Learned estimates of DFT results for known or invented materials (not first-principles results)

Within ML-r2SCAN meta-GGA, the (010) monoclinic BiHg$_{12}$Rb$_{12}$Sb$_{11}$Se$_{36}$ surface (Cm) is found to have a specific surface energy of 0.21 J/m².

amorphous GaGeTe (atomic ratio Ga:Ge:Te = 8:24:68) was studied in ML-r2SCAN+rVV10 (remark: a learned potential made the glass), where its Young modulus equals 22.4 GPa.

Within ML-r2SCAN with HSE06 band edges, the LaGa$_{2}$/c-BN (001) interface (remark: this method failed a lab check) is found to have an n-type SBH of 3.28 eV.

Within an ML model of the study of a defect (r2SCAN+rVV10, against HSE06's band edges, with one trapped carrier's self-interaction removed), a S$_{\mathrm{Cl}}$ center in monoclinic AsCl$_{2}$PSi$_{2}$ (P2$_{1}$) (remark: further charges may be stable) is found to have a mid-gap defect formation energy in the most favourable chemical-potential limit of 1.11 eV.

the (201) monoclinic MnO$_{12}$V$_{5}$ surface (C2) (from the bulk band edges) was studied in ML-r2SCAN meta-GGA, where its IP equals 6.13 eV.

Within ML-r2SCAN with HSE06 band edges, the AuCu/AlN (10$\bar{1}$0) interface (remark: this method failed a lab check) is found to have an n-type SBH of 3.19 eV.

the CrB$_{2}$/c-BN (001) interface was studied in ML-r2SCAN with HSE06 band edges (remark: this method failed a lab check), where its n-type SBH equals 2.96 eV.

monoclinic C$_{8}$H$_{12}$MnN$_{10}$O$_{2}$ (Cc) was studied in ML-HSE06 hybrid DFT, where its predicted bandgap energy equals 3.78 eV.

Mg on Ga's site in InGaP2 (P-4m2) was studied in ML-HSE06 hybrid DFT (remark: further charges may be stable), where its transition level ε(-/0) measured from the VBM equals 0.03 eV.

Within ML-r2SCAN meta-GGA, an amorphous SiO$_{2}$/HfO$_{2}$ gate stack with 75% Y–25% Sc oxide dipole layer (remark: a learned potential made the glass; this method failed a lab check; the HfO2 is largely crystalline) is found to have a threshold-voltage change (ΔV$_{TH}$) of -0.332 V.

Within ML-r2SCAN meta-GGA, LaGa12Ni3Ir3 (P-6m2) is found to have a plasma frequency of 3.95 eV.

amorphous Bi$_{26.5}$Nb$_{5.5}$Ti$_{4.8}$O$_{63.2}$ was studied in ML-r2SCAN with HSE06's shift (remark: a learned potential made the glass; this method failed a lab check), where its predicted Tauc gap equals 3.41 eV.